Estimated by a model fitted to DFT

ML-estimated r2SCAN+rVV10 run on Ca(100) [Fm-3m]/ZnSe(100) [F-43m] (remark: this method failed a lab check: work of separation) finished: ideal work of separation = 2.52 J/m²
ML-estimated r2SCAN+rVV10 run on Zn(0001) bonded to Cu2O(111) (remark: this method failed a lab check: a work of adhesion's change between two substrates) finished: ideal work of separation = 1.3 J/m²